Surrogate-model predictions

We ran ML-estimated r²SCAN+rVV10 on Ni<sub>3</sub>Ge (111) on top of ZnSnF<sub>6</sub> (01-12) (remark: this method failed a lab check: work of separation) and found that its work of separation is 0.43 J/m². When Nd (0001) on top of NbGa<sub>3</sub> (112) is calculated with ML-estimated r²SCAN+rVV10, the work of separation is 2.68 J/m². When the Os (0001)/NaTaO<sub>3</sub> (010) (orthorhombic perovskite structure) interface is calculated with ML-estimated r²SCAN+rVV10 (remark: this method failed a lab check: a work of adhesion's change between two substrates), the work of separation is 0.95 J/m². When WC (10-10) on top of CuS (0001) is calculated with ML-estimated r²SCAN+rVV10, the work of separation is 2.25 J/m². We ran ML-estimated r²SCAN+rVV10 on Ba<sub>2</sub>NF (0001) on top of SrZnF<sub>4</sub> (112) and found that its work of separation is 1.15 J/m². When the Au (001)/LaOCl (001) (matlockite structure) interface is calculated with ML-estimated r²SCAN+rVV10 (remark: this method failed a lab check: a work of adhesion's change between two substrates), the work of separation is 0.47 J/m². When NbRh<sub>3</sub> (100) on top of HfW<sub>2</sub> (100) is calculated with ML-estimated r²SCAN+rVV10, the work of separation is 5.62 J/m². We ran ML-estimated r²SCAN+rVV10 on Ti<sub>2</sub>AlN (0001) on top of BaSi<sub>2</sub>O<sub>5</sub> (100) (remark: this method failed a lab check: work of separation) and found that its work of separation is 0.35 J/m². When Ni<sub>2</sub>Si (001) on top of Zr<sub>5</sub>Te<sub>4</sub> (110) is calculated with ML-estimated r²SCAN+rVV10, the work of separation is 1.91 J/m². When Na(110) on Al-ended Ta2AlC(0001) (211 MAX structure) is calculated with ML-estimated r²SCAN+rVV10 (remark: this method has passed no lab check, and failed one on pairs that react), the work of separation is 1.16 J/m². When I4/mcm Hf2Si(001) on Pm-3m FeRh(110) is calculated with ML-estimated r²SCAN+rVV10, the work of separation is 3.86 J/m². We ran ML-estimated r²SCAN+rVV10 on the Rh (111)/Ni<sub>2</sub>Si (101) (Co2Si structure) interface (remark: this method has passed no lab check, and failed one on pairs that react) and found that its work of separation is 4.69 J/m².